A fitted model's guesses for real and hypothetical materials:

Crystal & Theory & ρ_mass [g/cm³] \\
\hline
Si₁₇Ge₁₀Se₅₅S₁₈ glass & an ML model of a learned potential & 3.1 \\
Ge₃₂As₁₄Sb₁₀Te₄₄ glass & an ML model of a learned potential & 5.4 \\
27.8Y₂O₃-49.6SiO₂-12Sc₂O₃-10.5Al₂O₃ glass (mol%) & an ML model of a learned potential & 3.8 \\
As₂₃Sb₇Te₇₀ glass & an ML model of a learned potential & 5.7 \\